According to ML-r²SCAN+rVV10, TiAl(101) on MoC(10−10) (tungsten carbide structure) (remark: this method failed a lab check) has a work of separation of 5.03 J/m². According to ML-r²SCAN+rVV10, monoclinic tetraboron decahydride (space group P2₁/c, no. 14) has a hole mass of 4.1 m_e. At the ML-HSE06+SOC level, Ge/In0.375Ga0.625As on GaAs(001) (remark: this method failed a lab check) shows an electron barrier from the first layer into the second of -0.30 eV. According to ML-r2SCAN, orthorhombic LaPd₅Si₂ (space group Immm, no. 71) has a plasma frequency of 3.74 eV. At the ML-r²SCAN+rVV10 level, Sb(0001) on CaMoO4(112) (scheelite structure) (remark: this method failed a lab check) shows a work of separation of 0.30 J/m². At the ML-r²SCAN+rVV10 level, amorphous Ge15Se44S41 (remark: a learned potential made the glass) shows a density of 3.32 g/cm³. According to ML-HSE06, Se vacancy in Sr6Se5S (space group C2/m) (remark: further charges may be stable) has a transition level above valence band (+1/0) of 2.67 eV. According to ML-r2SCAN, a W₃Sr gate electrode on a-HfO₂ (remark: a learned potential made the glass) has a unrelaxed work of separation of 2.35 J/m².